Estimates, from a fitted model

Table. ML-estimated fundamental band gap [eV].
B0.94Ta0.06Se is 1.98
Sn3P2S8 is 2.36
SrAu2C4N4 is 3.44
ScCu0.9Zn0.1Sr0.03O2 is 3.67
CsCuNbS3 is 1.34
BaFeSiTe4 is 0.89
K2Sr2ZnIn2O7 is 3.60
Li2Zn0.08Co0.92Sn3S8 is 1.38